Properties predicted by machine learning for known or invented materials

## non-crystalline Cu43H18Si31N8 (mass density 2.253 g cm⁻³)
ML-r²SCAN+rVV10 results
remark: a learned potential made the glass
formation energy: 0.07 eV/atom